Output of a DFT surrogate

Crystal, Symmetry, Functional, Electron mass (in the ab plane) [m_e]
TlIO3, R3m, ML-DFT-r2SCAN, 0.54